YRh2/CdTe(001) Schottky junction / ML-r2SCAN with HSE06 band edges (remark: this method failed a lab check) / n-type Schottky barrier 0.17 eV
PtSn4/6H-SiC(000-1) Schottky junction / ML-r2SCAN with HSE06 band edges (remark: this method failed a lab check) / n-type Schottky barrier 2.08 eV
VP on BAs(001) / ML-r2SCAN with HSE06 band edges (remark: this method failed a lab check) / n-type Schottky barrier 1.24 eV
IrO2/3C-SiC(001) Schottky junction / ML-r2SCAN with HSE06 band edges (remark: this method failed a lab check) / n-type Schottky barrier 0.62 eV
HfPd3/AlGaAs2(110) Schottky junction / ML-r2SCAN with HSE06 band edges (remark: this method failed a lab check) / n-type Schottky barrier 0.89 eV
Ni2B/InGaP2(001) Schottky junction / ML-r2SCAN with HSE06 band edges (remark: this method failed a lab check) / n-type Schottky barrier 0.88 eV
CaMg2/O-terminated diamond(001) Schottky junction / ML-r2SCAN with HSE06 band edges (remark: this method failed a lab check) / n-type Schottky barrier 4.24 eV
PdSn/ZnO(10-10) Schottky junction / ML-r2SCAN with HSE06 band edges (remark: this method failed a lab check) / n-type Schottky barrier 0.07 eV
MoNi3/AlGaAs2(110) Schottky junction / ML-r2SCAN with HSE06 band edges (remark: this method failed a lab check) / n-type Schottky barrier 0.83 eV
TiIr3/3C-SiC(001) Schottky junction / ML-r2SCAN with HSE06 band edges (remark: this method failed a lab check) / n-type Schottky barrier 0.66 eV
ScPd3/Si(001) Schottky junction / ML-r2SCAN with HSE06 band edges (remark: this method failed a lab check) / n-type Schottky barrier 0.47 eV
NbAl3/InAs(110) Schottky junction / ML-r2SCAN with HSE06 band edges (remark: this method failed a lab check) / n-type Schottky barrier -0.52 eV